Ca3TiCr3CuF21 (space group C2/c, #15), (11-1) face, from the bulk band edges / ML-r²SCAN+U / VBM depth below vacuum: 7.3 eV
Hf4Zr3N (space group P1, #1), (-112) face / an ML model of the study of adsorption in HSE06 (starting from r²SCAN's structures) / HSE06 ΔE_ads(H): -1.4 eV
LaAsTe(101) covered by yttrium monoselenide (100) / ML-r²SCAN+rVV10 with HSE06 band edges (remark: this method failed a lab check) / electron Schottky barrier: 0.0 eV
KIrS2 (space group R-3m) / ML-DFT-HSE06 / predicted Eg: 2.3 eV
MgCd2S3 (space group Imm2, #44) / ML-DFT-r2SCAN (remark: without LO-TO splitting) / top zone-centre optical mode: 337 1/cm
NaTi2B6 (space group P6/mmm, #191), (21-30) face / ML-r²SCAN+rVV10 / WF: 3.7 eV
amorphous Si46Cu50P4 / ML-DFT-r2SCAN (remark: a learned potential made the glass; the modulus is about 15% above a fully relaxed glass's) / elastic modulus (E): 97 GPa
RaCaZn2O4 (space group P21/m), (101) surface / ML-DFT-r2SCAN / VBM depth below vacuum: 4.0 eV